Properties predicted by machine learning for real and hypothetical materials:

Calculations on K2CdGeS4 (C2, #5) with ML-r2SCAN shifted to the HSE06 gap yield an absorption coefficient at 589 nm from direct transitions of 0.0 per μm.
With ML-r2SCAN+rVV10 shifted to the HSE06 gap, we obtain for KPbVS4 (P21/m, #11) an absorption coefficient at 589 nm from direct transitions of 0.0 per μm.
Calculations on Ba2SnTe3 (C2/m) with ML-r2SCAN+rVV10 shifted to the HSE06 gap yield an absorption coefficient at 589 nm from direct transitions of 0.0 per μm.
Calculations on Bi2Ge2S5 (P-3m1, #164) with ML-r2SCAN+rVV10 shifted to the HSE06 gap yield an absorption coefficient at 589 nm from direct transitions of 27.9 per μm.
With ML-r2SCAN+rVV10 shifted to the HSE06 gap, we obtain for C4H6AgN3 (Pna21, #33) an absorption coefficient at 589 nm from direct transitions of 0.0 per μm.
Calculations on RbRaYWO6 (P1, #1) with ML-r2SCAN shifted to the HSE06 gap yield an absorption coefficient at 589 nm from direct transitions of 0.0 per μm.
Calculations on Cs2NaScI6 (Fm-3m) with ML-r2SCAN+rVV10 shifted to the HSE06 gap yield an absorption coefficient at 589 nm from direct transitions of 0.0 per μm.
Calculations on KMgBr3 (P63/mmc, #194) with ML-r2SCAN+rVV10 shifted to the HSE06 gap yield an absorption coefficient at 589 nm from direct transitions of 0.0 per μm.
With ML-r2SCAN+rVV10 shifted to the HSE06 gap, we obtain for La2OSe2 (Cmc21, #36) an absorption coefficient at 589 nm from direct transitions of 0.0 per μm.
With ML-r2SCAN+rVV10 shifted to the HSE06 gap, we obtain for RbSmSe2 (R-3m, #166) an absorption coefficient at 589 nm from direct transitions of 0.0 per μm.
Calculations on cesium carbonate (P21/c, #14) with ML-r2SCAN shifted to the HSE06 gap yield an absorption coefficient at 589 nm from direct transitions of 0.0 per μm.
With ML-r2SCAN+rVV10 shifted to the HSE06 gap, we obtain for Sc2InBr3Cl4 (P-6, #174) an absorption coefficient at 589 nm from direct transitions of 0.0 per μm.